Surrogate-model predictions

ML-predicted r2SCAN+rVV10 run on I4/m Nb5Te4(110) on Cmcm HfSi2(001) finished: work of separation = 1.7 J/m²
ML-predicted r2SCAN+rVV10 run on SrGa4O7(110) on top of BaO(100) finished: work of separation = 1.4 J/m²
ML-predicted r2SCAN+rVV10 run on Fm-3m ThP(100) on I4/mmm Ba4Sb2O(001) (remark: this method failed a lab check: work of separation) finished: work of separation = 0.6 J/m²
ML-predicted r2SCAN+rVV10 run on MgAu(111) on top of WP2(111) finished: work of separation = 1.9 J/m²